ML-PBEsol + spin-orbit coupling predicts that Ag2Sb (P4/nmm) has an intrinsic resistivity at 300 K of 15.2 μΩ cm.
ML-r²SCAN+U predicts that Zn2YO4 (Imma) has a plasma frequency ω$_p$ of 1.94 eV.
ML-r²SCAN+U predicts that Y$_2$CrO$_5$ (Pnma) has an electron effective mass m* of 8.4 mₑ.
ML-r²SCAN predicts that Mg6RhPd5 (Cmmm) has a plasma frequency ω$_p$ of 5.55 eV.
ML-r²SCAN gives amorphous Na41Se59 (remark: a learned potential made the glass) a static dielectric constant of 11.6.
an ML model of a dielectric-dependent hybrid + spin-orbit coupling gives La0.5Bi0.5Al0.5Lu0.5O3/PbTiO3 on KTaO3(001) (remark: this method failed a lab check) a band offset CBM(second layer) − CBM(first layer) of -1.16 eV.
ML-RPBE predicts that the (1 0 0) surface plane of Au$_2$PdIn (F$\bar{4}$3m) has a RPBE ΔE$_{ads}$(*O) of 1.81 eV.
ML-r²SCAN predicts that Al$_8$Ge$_{11}$Pt$_2$W$_8$ (C2/m) has a plasma frequency ω$_p$ of 2.09 eV.
ML-r²SCAN predicts that amorphous SiO2/HfO2 with an oxide layer of 75% Th and 25% Ba (remark: a learned potential made the glass; this method failed a lab check; the HfO2 is largely crystalline) has a ΔV$_T$ of -0.715 V.
ML-r²SCAN gives the (1 1 0) surface plane of CsInPd$_3$ (Fm$\bar{3}$m) a surface formation energy of 0.51 J/m2.
ML-HSE predicts that glassy Se$_{49}$As$_{24}$Te$_{14}$Ga$_{13}$ (remark: a learned potential made the glass) has an estimated band gap E$_g$ excluding band-tail states of 1.84 eV.
ML-r²SCAN+rVV10 gives K$_3$SbO$_4$ (P$\bar{1}$) a bulk elastic modulus of 39.5 GPa.
ML-r²SCAN predicts that La$_2$Mg$_3$Ag$_8$Sn$_{15}$Rh$_{12}$ (P4mm) has a plasma frequency ω$_p$ of 3.26 eV.
ML-r²SCAN+rVV10 gives the CaWO$_4$(112)/Pd(111) interface (remark: this method failed a lab check) a work of separation of 0.75 J/m2.
an ML model of a dielectric-dependent hybrid + spin-orbit coupling predicts that β-Al0.75Ga1.25O3/β-Al1.25Ga0.75O3 on β-Ga2O3(−201) (remark: this method failed a lab check) has a band offset CBM(second layer) − CBM(first layer) of 0.45 eV.
ML-r²SCAN gives GaBS3 (Cc) a hole effective mass of 1.26 mₑ.
ML-r²SCAN predicts that amorphous Sr65Si23Al12 oxide (remark: a learned potential made the glass) has a ΔE$_{form}$ of -3.16 eV/atom.
ML-r²SCAN predicts that CeTiGe3Mo3C6 (C2/m) has a plasma frequency ω$_p$ of 2.26 eV.
an ML model of a dielectric-dependent hybrid + spin-orbit coupling predicts that the junction between YInO$_3$ and KNbO$_3$ (substrate: PbZrO$_3$(001)) (remark: this method failed a lab check) has a band offset CBM(second layer) − CBM(first layer) of -1.65 eV.
ML-HSE06 + spin-orbit coupling gives the junction between InAs and CdSe (substrate: InP(001)) (remark: this method failed a lab check) a band offset CBM(second layer) − CBM(first layer) of 0.16 eV.
ML-r²SCAN predicts that glassy SiO$_2$-Al$_2$O$_3$-Y$_2$O$_3$ (molar ratio 64.9:23:12.2) (remark: a learned potential made the glass) has a ΔE$_{form}$ of -3.15 eV/atom.
ML-r²SCAN+rVV10 with HSE06 band edges predicts that Pnma GeSe(001) on F-43m CdTe(110) has a band offset VBM(film) − VBM(substrate) of 0.56 eV.
ML-r²SCAN+rVV10 gives Au(111) (Fm$\bar{3}$m) grown on Cu$_2$GeTe$_3$(010) (Imm2) (remark: this method failed a lab check) a work of separation of 0.97 J/m2.
ML-r²SCAN predicts that MoN on top of a-SiO$_2$ (remark: a learned potential made the glass; this method failed a lab check) has a WF_eff of 4.13 eV.
ML-r²SCAN with HSE06 band edges gives a nitrogen substitutional on selenium (N$_\text{Se}$) in Sc$_2$Se$_3$ (scandium(III) selenide) (Fddd) (remark: further charges may be stable) a (+1/0) level relative to the valence band maximum of 0.01 eV.
ML-r²SCAN gives the Rh(K) alloy at 550 K a Gibbs free energy of grain boundary segregation of -1.74 eV.
ML-r²SCAN gives Nb$_3$Zr on top of a-Al$_2$O$_3$, with 4.5 O/nm² at the interface (remark: a learned potential made the glass; this method failed a lab check) a WF_eff of 3.91 eV.
ML-r²SCAN+rVV10 gives the TiSi-terminated Ti$_5$Si$_3$(0001)/Hf(0001) interface (remark: this method failed a lab check) a work of separation of 3.86 J/m2.
ML-r²SCAN with HSE06 band edges predicts that Y2C on In2AsP(001) (remark: this method failed a lab check) has a barrier height Φ$_{Bn}$ of -0.38 eV.
ML-r²SCAN+rVV10 with HSE06 band edges predicts that monolayer SnS on Pd(111) (remark: this method failed a lab check) has a barrier height Φ$_{Bn}$ of 0.94 eV.
ML-HSE06 + spin-orbit coupling predicts that the junction between Hg$_{0.125}$Zn$_{0.5}$Mg$_{0.375}$S$_{0.6875}$Se$_{0.3125}$ and Al$_{0.625}$Ga$_{0.375}$As$_{0.25}$P$_{0.75}$ (substrate: GaP(001)) (remark: this method failed a lab check) has a band offset VBM(first layer) − VBM(second layer) of -0.78 eV.
an ML model of a learned potential predicts that glassy Ge$_{0.72}$Sc$_{0.25}$Y$_{0.03}$O$_{1.54}$N$_{0.21}$ has a density of 3.84 g/cm3.